Values estimated by a neural network for materials that may not exist (not first-principles results):

## ClPbPo4 in #12
ML-r2SCAN+rVV10 results
reflectivity for light of wavelength 550 nm: 57.5 %

## Ca2Ir12Si7 in P-3
ML-r²SCAN results
reflectivity for light of wavelength 550 nm: 52.0 %

## LaGeAl2 in #63
ML-r²SCAN results
reflectivity for light of wavelength 550 nm: 56.8 %

## In2Pd4AgCa in #70
ML-r²SCAN results
reflectivity for light of wavelength 550 nm: 51.6 %

## HfSi2Ag9Te12 in #99
ML-r2SCAN+rVV10 results
reflectivity for light of wavelength 550 nm: 28.5 %

## N2Au3In6 in P-62m
ML-r²SCAN results
reflectivity for light of wavelength 550 nm: 57.7 %

## Ni2S in #123
ML-r²SCAN results
reflectivity for light of wavelength 550 nm: 53.1 %

## MgCaGeZn in #216
ML-r²SCAN results
reflectivity for light of wavelength 550 nm: 55.1 %